Machine-learned estimates follow: all values approximate what the named method would give, and none is a calculation or measurement. Some random noise has been added.

Note on the Zr_Al-Fe_Al associate in rhombohedral lanthanum aluminate: association energy (positive means attraction) for neutral pair from neutral constituents with surrogate HSE06 is about 0.74 eV.
The surrogate HSE06 number for the E_bind for neutral pair from neutral constituents (energy released on pairing) of a pair made of aluminum in an interstitial position and vanadium in an interstitial position in zinc-blende GaAs is 0.9 eV.
For a pair made of an In substitutional on Mo and a Cu interstitial in 2H-molybdenum(IV) sulfide (P63/mmc), the binding energy (positive if they attract) (between neutral defects) at the surrogate HSE06 level of theory is 1.47 eV.
For the Ca–As complex (Ca_Si–As_O) in ZrSiO₄ (I4₁/amd), the complex binding energy (neutral defects, > 0 is attractive) at the surrogate HSE06 level of theory is about 4.8 eV.
We consider Au occupying one W site in the first coordination shell of Br occupying one S site in single-layer WS2, for which the surrogate HSE06 binding energy (drop in energy from two distant neutral defects to one neutral pair) is 2.55 eV.
